Estimated by a model fitted to DFT

[ML-estimated HSE06] bixbyite Y2O3, one Nb atom in place of a host Y atom paired with the Hf-on-Y substitution at nearest-neighbour distance: complex binding energy for total charge 0 = 0.24 eV
[ML-predicted HSE06] rhombohedral LaAlO3, complex of B replacing a La atom and an O interstitial: binding energy when E_F lies at mid-gap = 0.68 eV
[ML-estimated HSE06] wurtzite AlN (P63mc), Mg_Al substitutional defect immediately neighbouring Sb on the Al sublattice: binding energy for Mg_Al(-1) + Sb_Al(0) → Mg_Al–Sb_Al(-1) = 0.17 eV
[estimated HSE06] In0.5Ga0.5As, with In and Ga in alternate (001) planes (the real alloy is mostly random), Te on As's site next to Zn on In's site: association energy for Te_As(+1) + Zn_In(-1) → Te_As–Zn_In(0) = 0.43 eV
[estimated HSE06] α-Al2O3, complex of yttrium at an aluminum site and a chlorine interstitial: binding energy of the pair in charge state +3 = 0.15 eV
[ML-predicted HSE06] germanium, nearest-neighbour configuration of Li at an interstitial site and As occupying one Ge site: E_B (neutral) = 0.05 eV
[estimated HSE06] monoclinic ZrO2, Al substituting for Zr paired with substitutional Si on the O sublattice: binding energy when E_F lies at the host's own trapped hole's level = 2.04 eV
[ML-predicted HSE06] cubic CdTe, Sc on Cd's site next to a vacancy of Cd: energy lowering upon pairing, Sc_Cd(+1) + v_Cd(-2) → Sc_Cd–v_Cd(-1) = 0.63 eV